Machine-learned estimates follow: all values approximate what the named method would give, and none is a calculation or measurement. Some random noise has been added.

ML-estimated r2SCAN predicts the interface segregation energy (referenced to the dopant inside the semiconductor, negative if the best interface site attracts it) for a single C atom replacing Si where CuS2 meets Si(001) (remark: an idealized interface) to be -0.57 eV.
For the pair binding energy of a pair of adjacent defects in monolayer MoTe2 comprising the Zr adatom and an extra Fe atom on the monolayer (remark: all defects neutral), ML-estimated HSE06 yields 1.54 eV.
Going by ML-estimated HSE06, the binding energy (separated minus paired, all defects neutral) for one O atom in an interstitial position and the Zr_i defect side by side in 4H-SiC should be 2.57 eV.
We report the ML-estimated r2SCAN work of separation (relaxed, with the impurity staying on whichever surface gives the lower energy) for the Cu(111)/MoO2(-101) (tugarinovite structure) stack with F at a coverage of 1/4 ML between the layers (remark: not checked against measurements) as 0.98 J/m2.
The ML-estimated r2SCAN prediction for the segregation energy (energy change on moving the dopant from inside the semiconductor to its most stable interface site) of one Sc atom in an interstitial position at the Si(111) face beneath a layer of TiB2 (remark: an idealized interface) is -1.58 eV.
This section concerns substitutional F on the O site with interstitial Nb as its nearest neighbour in monoclinic ZrO2, whose pair binding energy (neutral charge states, negative if unbound) in ML-estimated HSE06 is -0.26 eV.
Note on the W interstitial at an interface site in the ScPd/Ge(001) stack (remark: an idealized interface): segregation energy (best interface site versus semiconductor bulk, negative values favour pile-up) with ML-estimated r2SCAN is -2.5 eV.
The ML-estimated r2SCAN+rVV10 value of the interfacial work of separation for Sn(100) bonded to FeB-type HfSi(210) with 1.2e15 atoms/cm² of C in between (remark: this method has passed no lab check, and failed one on pairs that react) is about 0.8 J/m².
Here the attachment energy (one extra neutral interstitial joining a neutral cluster, positive if bound) for a vacant site bordered by four N in substitutional positions in germanium with a single Ag interstitial attached is given by ML-estimated HSE06 as about 2.17 eV.
Note that the ML-estimated HSE06 neutral-pair binding energy (positive when the pair is more stable than its separate neutral parts) for the Ti vacancy in TiO2 (I41/amd) after capturing the F interstitial is 1.62 eV.
With exchange and correlation described by ML-estimated HSE06, the defect-pair binding energy for the C monovacancy in the first coordination shell of the Ni_i defect in 4H-SiC (remark: all defects neutral) is about 4.2 eV.
In the ML-estimated r2SCAN+rVV10 description of the AgMg(110)/aluminium diboride-type ScB2(10-11) interface with 11.9 atoms/nm² of Cl (remark: this method has passed no lab check, and failed one on pairs that react), the work of separation (relaxed, with the impurity staying on whichever surface gives the lower energy) is 1.2 J/m2.
Entry for an interstitial vanadium atom directly beside an extra Nb atom between lattice sites in zinc-blende ZnTe: ML-estimated HSE06 binding energy (drop in energy from two distant neutral defects to one neutral pair) = about 2.1 eV.
